{"formula": "V4Ge2CN", "sg": "P-3m1", "case": "(0001) surface", "xc": "ML-r2SCAN", "surface energy per unit area [J m-2]": 2.11}
{"formula": "monoclinic ZnPdGaO4", "sg": "C2/m", "case": "300 K", "xc": "ML-r2SCAN", "isotope-pure lattice thermal conductivity (LTC) [W/m-K]": 10.7}
{"formula": "interface of Hg0.4375Cd0.5625Se0.8125Te0.1875 with InAs (substrate: Al0.9375Ga0.0625Sb(110))", "xc": "ML-HSE06 + SOC", "remark": "this method failed a lab check", "conduction band offset of InAs with respect to Hg0.4375Cd0.5625Se0.8125Te0.1875 [eV]": -0.06}
{"formula": "Mg(0001) on BaO(001) (rock salt structure)", "xc": "ML-r²SCAN+rVV10", "remark": "this method failed a lab check", "work of separation [J m-2]": 0.63}
{"formula": "hexagonal Ta5N6(10-10) deposited on hexagonal CdSe(11-20)", "xc": "ML-r²SCAN+rVV10 with HSE06 band edges", "remark": "this method failed a lab check", "φBn [eV]": -0.26}
{"formula": "In on 4H-SiC(0001)", "xc": "ML-r²SCAN with HSE06 band edges", "remark": "this method failed a lab check", "φBn [eV]": 1.26}
{"formula": "cubic ordered Be2HgTe2.25Se0.75", "sg": "P-43m", "case": "tellurium on the mercury site (TeHg), under the most favorable growth conditions for the defect", "xc": "ML-r²SCAN+rVV10 with HSE06 band edges", "remark": "further charges may be stable", "defect formation energy with EF halfway between the VBM and CBM [eV]": 1.78}
{"formula": "monoclinic Sr2Ca3Bi4", "sg": "P21/c", "xc": "ML-HSEsol", "total (electronic + ionic) dielectric constant": 20.9}